Machine-learning estimates, not calculations

1. tetragonal V₃B₂(110) covered by TaN(101̄0) [P6̄2m]: ML-predicted r2SCAN+rVV10 ideal work of separation (W_sep) 4.9 J/m^2
2. Pm-3m TmMg(100) on Pnma NiGe(011): ML-predicted r2SCAN+rVV10 ideal work of separation (W_sep) 3.3 J/m^2
3. bct In(101) covered by antifluorite Rh₂P(111): ML-predicted r2SCAN+rVV10 ideal work of separation (W_sep) 2.2 J/m^2
4. pyrochlore Bi₂Ru₂O₇(100) covered by cubic Cu₃Au(100): ML-predicted r2SCAN+rVV10 ideal work of separation (W_sep) 1.7 J/m^2
5. Fm-3m SnF3(100) on Pm-3m Mg3NF3(100): ML-predicted r2SCAN+rVV10 ideal work of separation (W_sep) 0.7 J/m^2
6. cubic ZnS(100) covered by face-centered cubic Rh(111): ML-predicted r2SCAN+rVV10 (remark: this method failed a lab check: work of separation) ideal work of separation (W_sep) 2.3 J/m^2
7. tetragonal SnO(001) covered by L12 NbRh₃(100): ML-predicted r2SCAN+rVV10 (remark: this method failed a lab check: work of separation) ideal work of separation (W_sep) 2.5 J/m^2
8. orthorhombic HfSi₂(010) covered by tetragonal MoSi₂(101): ML-predicted r2SCAN+rVV10 ideal work of separation (W_sep) 3.2 J/m^2
9. rhombohedral RbTmS₂(101̄4) covered by tetragonal Pr₂O₂Te(103): ML-predicted r2SCAN+rVV10 ideal work of separation (W_sep) 1.2 J/m^2
10. P6/mmm LaCu2(10-11) on P63/mmc MoTe2(0001): ML-predicted r2SCAN+rVV10 (remark: this method failed a lab check: work of separation) ideal work of separation (W_sep) 0.9 J/m^2
11. face-centered cubic Ni(110) covered by tetragonal Mo₅Si₃(101): ML-predicted r2SCAN+rVV10 ideal work of separation (W_sep) 4.5 J/m^2
12. cubic Ge(111) covered by face-centered cubic Pb(110): ML-predicted r2SCAN+rVV10 (remark: this method failed a lab check: work of separation) ideal work of separation (W_sep) 1.4 J/m^2
13. Fm-3m YSb(100) on P63mc AlN(10-10): ML-predicted r2SCAN+rVV10 (remark: this method failed a lab check: work of separation) ideal work of separation (W_sep) 1 J/m^2
14. β-Ta₂N(0001) covered by 413 MAX phase AlTi₄N₃(0001): ML-predicted r2SCAN+rVV10 ideal work of separation (W_sep) 6.2 J/m^2
15. trigonal Sm₂O₂S(0001) covered by monoclinic HgCdO₂(100): ML-predicted r2SCAN+rVV10 ideal work of separation (W_sep) 1 J/m^2
16. orthorhombic PbO(100) covered by rhombohedral PdCoO₂(011̄5): ML-predicted r2SCAN+rVV10 (remark: this method failed a lab check: work of separation) ideal work of separation (W_sep) 1 J/m^2
17. D8m W₅Si₃(110) covered by hexagonal NbSe₂(0001): ML-predicted r2SCAN+rVV10 ideal work of separation (W_sep) 1.5 J/m^2
18. Cmc21 Sr2Nb2O7(010) on Pnma CuSbS2(001): ML-predicted r2SCAN+rVV10 ideal work of separation (W_sep) 0.3 J/m^2
19. hexagonal WS₂(0001) covered by cubic C(111): ML-predicted r2SCAN+rVV10 ideal work of separation (W_sep) 0.6 J/m^2
20. MgSiN₂(100) covered by Mo(110): ML-predicted r2SCAN+rVV10 (remark: this method failed its lab check) separation work 2.5 J/m^2
21. zircon-type CaCrO₄(110) covered by rutile-type RuO₂(101): ML-predicted r2SCAN+rVV10 (remark: this method failed a lab check: work of separation) ideal work of separation (W_sep) 0.9 J/m^2
22. tetragonal Ta₂Si(211) covered by monoclinic CoGe(100): ML-predicted r2SCAN+rVV10 ideal work of separation (W_sep) 3.9 J/m^2
23. Fm-3m TiN(100) on P-3m1 Ni2In3(01-11): ML-predicted r2SCAN+rVV10 ideal work of separation (W_sep) 1.8 J/m^2
24. cubic LiZn(110) covered by A15 Nb₃Au(110): ML-predicted r2SCAN+rVV10 ideal work of separation (W_sep) 2.8 J/m^2
25. orthorhombic Ag₅SbS₄(110) covered by cubic Fe(110): ML-predicted r2SCAN+rVV10 (remark: this method failed a lab check: work of separation) ideal work of separation (W_sep) 2.4 J/m^2
26. cubic FeCo(110) covered by hexagonal ZrNi₃(101̄0): ML-predicted r2SCAN+rVV10 ideal work of separation (W_sep) 4.3 J/m^2
27. Fm-3m Pt(110) on Pm-3m HoHg(100): ML-predicted r2SCAN+rVV10 ideal work of separation (W_sep) 5.4 J/m^2
28. cubic BaF₂(110) covered by orthorhombic Cu₂SnTe₃(010): ML-predicted r2SCAN+rVV10 (remark: this method failed a lab check: work of separation) ideal work of separation (W_sep) 0.4 J/m^2
29. hexagonal Ti₂AlC(0001) covered by β-Ta₂N(0001): ML-predicted r2SCAN+rVV10 ideal work of separation (W_sep) 6.4 J/m^2
30. Fd-3m LiZn(111) on Pmmn Cu3Al(001): ML-predicted r2SCAN+rVV10 ideal work of separation (W_sep) 1.9 J/m^2
31. cubic GaP(110) covered by α-W(111): ML-predicted r2SCAN+rVV10 (remark: this method failed a lab check: work of separation) ideal work of separation (W_sep) 3 J/m^2
32. HfGeO₄(112) covered by Mg(0001): ML-predicted r2SCAN+rVV10 (remark: this method failed a lab check: a work of adhesion's change between two substrates) separation work 2.1 J/m^2